ML estimates for possibly hypothetical materials (not simulated directly)

Formula	Theory	Remark	Band offset CBM(second layer) − CBM(first layer) [eV]
GaAs0.5Sb0.5/AlAs0.8125Sb0.1875 heterostructure on Al0.125Ga0.875P(001)	ML-HSE06 + SOC	this method failed a lab check	-0.36
Al0.125Ga0.875N/Mg0.375Zn0.625O heterostructure on In0.375Al0.625N(0001)	ML-HSE06 + SOC	this method failed a lab check	0.09
In0.3125Al0.3125Ga0.375As0.5Sb0.5/InP heterostructure on Zn0.25Cd0.75Se(001)	ML-HSE06 + SOC	this method failed a lab check	-0.33
In0.0625Ga0.9375As0.625Sb0.375/In0.9375Ga0.0625As heterostructure on GaAs(001)	ML-HSE06 + SOC	this method failed a lab check	-0.65
In0.75Ga0.25P/In0.0625Al0.5Ga0.4375As0.8125P0.1875 on ZnTe(001)	ML-HSE06 + SOC	this method failed a lab check	0.31
InAs0.8125Sb0.1875/Ga0.6875Al0.3125As on GaSb(001)	ML-HSE06 + SOC	this method failed a lab check	0.43
In0.375Al0.625As0.875P0.125/Ge heterostructure on GaAs(001)	ML-HSE06 + SOC	this method failed a lab check	-0.21
In0.875Ga0.125As/In0.25Al0.75As0.5625Sb0.4375 heterostructure on In0.84Al0.16As(001)	ML-HSE06 + SOC	this method failed a lab check	1.17
Al0.625Ga0.375N/GaAs on Al0.35Ga0.65N(0001)	ML-HSE06 + SOC	this method failed a lab check	-0.76
GaAs/In0.6875Al0.3125As0.625P0.375 on GaAs(001)	ML-HSE06 + SOC	this method failed a lab check	0.01
Al0.875Ga0.125As0.875P0.125/Al0.875Ga0.125As heterostructure on Si0.5Ge0.5(001)	ML-HSE06 + SOC	this method failed a lab check	0.05
Hg0.375Mg0.625Te/Cd0.125Mg0.875Te on CdS0.25Te0.75(001)	ML-HSE06 + SOC	this method failed a lab check	0.87
Hg0.6875Zn0.3125Te/MgTe heterostructure on CdTe(001)	ML-HSE06 + SOC	this method failed a lab check	1.69
In0.5Ga0.5As/In0.375Al0.625As0.75P0.25 heterostructure on GaAs(001)	ML-HSE06 + SOC	this method failed a lab check	0.59
Hg0.125Cd0.875S0.6875Se0.25Te0.0625/In0.75Ga0.25As heterostructure on InP(001)	ML-HSE06 + SOC	this method failed a lab check	-0.06
Al0.625Ga0.375As0.125Sb0.875/In0.375Al0.625As0.5Sb0.5 on GaSb(001)	ML-HSE06 + SOC	this method failed a lab check	-0.33